# Values estimated by a neural network for real and hypothetical materials

[ML-HSE06 + SOC] junction between In0.3125Al0.4375Ga0.25As0.8125Sb0.1875 and GaAsSb (68.75% Sb) (substrate: GaAs(001)) (remark: this method failed a lab check): conduction-band offset (second layer minus the first layer) = 0.05 eV
[ML-r2SCAN+rVV10] Sm3Al2Cu9Ge4Se12 (P4/mmm), neutral Sm vacancy, Sm-rich: formation energy E_f = 4.65 eV
[an ML model of the study of adsorption in HSE06 (starting from r2SCAN's structures)] (114)-oriented Cr2Pr2C3 surface (No. 123): HSE06-calculated hydrogen adsorption energy ΔE_H = -1.04 eV
[ML-r2SCAN+rVV10] cubic silver(111) on top of rhombohedral RbHoSe2(0001) (remark: this method failed a lab check): work of separation = 0.31 J/m^2
[ML-DFT-r2SCAN] VB on Si(111), with segregated Zr: interface energy = 1.40 J/m^2
[ML-r2SCAN+rVV10] PdCs4As2S8 (No. 2): compression modulus = 15.8 GPa
[ML-r2SCAN+rVV10 with HSE06 band edges] orthorhombic dinickel germanide (001) on a tetragonal CdZnTe2(100) [zincblende (110)] substrate (remark: this method failed a lab check): barrier height ΦBn = 0.68 eV
[ML-DFT-r2SCAN] C-Nb-Ta glass (19 at.% Nb and 7 at.% Ta, balance C) (remark: a learned potential made the glass; the modulus is about 15% above a fully relaxed glass's): Young's modulus (Y) = 185 GPa
[ML-DFT-r2SCAN] As-doped Ni at 700 K: intergranular segregation free energy = -0.62 eV
[ML-DFT-r2SCAN] YK3Si2O7 (No. 193): compression modulus = 84 GPa
[ML-DFT-HSE06] SnBaAs2 (No. 122): predicted electronic band gap = 0.82 eV
[ML-DFT-HSE06] RbNd2AgS4 (Cmcm): ε_inf = 5.32
[ML-r2SCAN+rVV10] RbDyS2 (P63/mmc), at 300 K: kL (no isotope scattering) = 4.5 W/m·K
[ML-RPBE] V12Rh60B (P-31m), (0001) surface: E_ads(H) from RPBE = -0.52 eV
[ML-r2SCAN+rVV10] zirconium silicon sulfide contact to 1L-BiOI: unrelaxed work of separation W_sep = 0.25 J/m^2
[ML-DFT-r2SCAN] Li9Sb2AsO12 (P63/mmc) (remark: without LO-TO splitting): ω_max(Γ) = 798 cm^-1
[ML-r2SCAN+rVV10] hafnium yttrium silicon oxide glass (Y/(Hf+Y+Si) = 0.4, Si/(Hf+Y+Si) = 0.12) (remark: a learned potential made the glass): Young's modulus (Y) = 125 GPa
[ML-r2SCAN with HSE06's shift] amorphous Lu21S79 (remark: a learned potential made the glass; this method failed a lab check): predicted Tauc gap energy ET = 2.42 eV
[ML-r2SCAN with HSE06's shift] hafnium tantalum oxide glass (Ta/(Hf+Ta) = 0.36) (remark: a learned potential made the glass; this method failed a lab check): predicted Tauc gap energy ET = 4.90 eV
[ML-HSE06 + SOC] junction between SiSn (9.375% Sn) and SiGe (78.125% Ge) (substrate: Si0.875Ge0.125(110)) (remark: this method failed a lab check): conduction-band offset (second layer minus the first layer) = 0.27 eV
[ML-DFT-r2SCAN] a-HfO2–Ta3Ag interface (remark: a learned potential made the glass): unrelaxed work of separation = 1.81 J/m^2
[ML-DFT-r2SCAN] (210)-oriented CdCa4Te5 surface (No. 82): E_vac − E_VBM = 5.49 eV
[ML-DFT-r2SCAN] a-HfO2–crystalline W3ZrC4 interface (remark: a learned potential made the glass; this method failed a lab check): effective metal work function = 4.05 eV
[ML-DFT-r2SCAN] (01-18)-oriented MoZr2N3 surface (No. 166): surface energy = 1.40 J/m^2
[ML-DFT-HSE06] AcCa2NaS4 (No. 10): predicted electronic band gap = 3.15 eV
[ML-DFT-r2SCAN] RuIn2 (P4/mmm), (103) surface: work function φ = 4.31 eV
[ML-DFT-r2SCAN] a-HfO2–Re3Ta interface, with 7 O/nm² at the interface (remark: a learned potential made the glass; this method failed a lab check): effective metal work function = 4.49 eV
[ML-r2SCAN+rVV10 with HSE06 band edges] cubic silicon(110)/cubic Ca3PN(110): valence-band offset (film minus the substrate) = -0.15 eV
[ML-r2SCAN+rVV10] CaSiP2 (I-42d): compression modulus = 64 GPa
[ML-r2SCAN+U and HSE06] Al2MnMgO5 (No. 2): ε_inf = 3.17
[ML-DFT-HSE06] MgIrO3 (Pna21): predicted electronic band gap = 0.67 eV
[ML-r2SCAN+rVV10 with HSE06 band edges] tetragonal ditantalum boride (211) on a tetragonal hafnium germanate (001) substrate (remark: this method failed a lab check): barrier height ΦBn = 1.67 eV